Estimated by a model fitted to DFT

compound, space group, system, method, remark, result
monoclinic ZrO2, P21/c, B on Zr's site next to Hf on Zr's site, ML-predicted DFT-HSE06, shallow levels aren't counted, E(-2/-3) - E_VBM 5.18 eV
HfZrO₄, "Pc, monoclinic", "Crᵢ-C_Zr associate, ordered alloy structure", estimated DFT-HSE06, -, complex binding energy for neutral pair from neutral constituents (> 0 is attractive) 2.2 eV
alpha-Ge, -, Crᵢ-V_Ge associate, ML-DFT-HSE06, shallow levels aren't counted, E(0/-1) - E_VBM 0.18 eV
HfO2, Pca21, Be on Hf's site next to Lu on Hf's site, ML-DFT-HSE06, shallow levels aren't counted, E(-1/-3) - E_VBM 1.84 eV
wurtzite AlN, -, V_N-Ta_Al associate, ML-estimated DFT-HSE06, -, complex binding energy for neutral pair from neutral constituents (> 0 is attractive) 3.06 eV
h-BN, P63/mmc, Mg on B's site next to Re on B's site, surrogate DFT-HSE06, shallow levels aren't counted, E(+2/+1) - E_VBM 0.51 eV
AlAs, "F-43m, cubic", "diffusion of the F_As-V_As complex, zinc-blende, q = +1", ML-DFT-r2SCAN, -, migration barrier 2.58 eV
romarchite (SnO), -, Clᵢ-F_O associate, ML-DFT-HSE06, shallow levels aren't counted, E(+2/0) - E_VBM 0.11 eV
GaN, "P6₃mc, hexagonal", "diffusion of the Cl_N-V_N complex, wurtzite, q = +3", ML-predicted DFT-r2SCAN, -, migration barrier 3.86 eV
ceria (CeO₂), "Fm-3m, cubic", Beᵢ-Sc_Ce associate, estimated DFT-HSE06, -, complex binding energy for (Sc_Ce–Beᵢ)⁺¹ from Sc_Ce⁻¹ + Beᵢ⁺² (> 0 is attractive) 1.02 eV
4H-SiC, -, Cᵢ-F_C associate, estimated DFT-HSE06, -, complex binding energy for (F_C–Cᵢ)⁻¹ from F_C⁺¹ + Cᵢ⁻² (> 0 is attractive) 4.81 eV
beta-Ga₂O₃, "C2/m, monoclinic", Clᵢ-Be_Ga associate, surrogate DFT-HSE06, -, complex binding energy for (Be_Ga–Clᵢ)⁺¹ from Be_Ga⁰ + Clᵢ⁺¹ (> 0 is attractive) 1.03 eV